Estimates, from a fitted model

ML-estimated bulk modulus K [gigapascals]:
Zr2TiC: 120
Ru₄In₁₂Ce: 90
Ca₃Nd₆Cl₅: 37
GdCsO₂ [R3̄m, No. 166]: 77
Ru₆Nd₄O₁₉ [I23, No. 197]: 170
Cl₁₅Cs₆Sc₂Tb: 17
Hf4CrSi3: 160
CeC₆: 140
AlCsGeO₄: 46
Ti2SiGe: 140
Cr2H: 200
Y₀.₉₆Er₀.₀₄O₀.₇H₁.₆: 90
Ir₀.₆Re₀.₄: 370
Nb₂Na₄O₇ [Pnma, No. 62]: 62
GeRh3: 240
SnMnDy₄: 60
zirconium pyroarsenate [Pa3̄, No. 205]: 78
Sc₀.₆₈Zr₀.₃₂F₃.₄: 72
BiCrS₄ [I4₁/amd, No. 141]: 43
nickel(II) perchlorate: 31
KCoRePtO6: 62
HgN2: 26
CoMnN₂: 180
Sn₈Er₄Ca₃C₂N₁₄: 90